BaBiO2F [Pnma] / ML-HSE06+D3 / static dielectric constant: 16
Ba2CoO4 [Pnma] / ML-r2SCAN+U and HSE06 / static dielectric constant: 17
RbCu2AgAs2Se7 [P-1] / ML-r2SCAN meta-GGA / static dielectric constant: 12
BaAl2Si2O8 [P2_1/c] / ML-r2SCAN meta-GGA / static dielectric constant: 6.5
Ba3Te2S [P-3m1] / ML-r2SCAN and r2SCAN+rVV10 / static dielectric constant: 12
Sn8PBr3O16F4 [P2_1/c] / ML-r2SCAN+rVV10 and HSE06 / static dielectric constant: 11
Sr2ScAlO5 [Cmc2_1] / ML-r2SCAN meta-GGA / static dielectric constant: 14
La3GaO6 [Cmc21] / ML-r2SCAN meta-GGA / static dielectric constant: 17